Values estimated by a neural network for possibly hypothetical materials (not simulated directly):

ML-r2SCAN+rVV10 with HSE06 band edges run on orthorhombic ZrGeTe₄ (010) deposited on tetragonal AlInP₂ (100) [zincblende (110)] finished: valence band offset ΔEv (positive if lower in AlInP₂) = 0.76 eV
ML-HSE06 + spin-orbit coupling run on Al0.8125Ga0.1875N/ZnO on ZnO(10−10) (remark: this method failed a lab check) finished: valence band offset ΔEv (positive if lower in ZnO) = -0.39 eV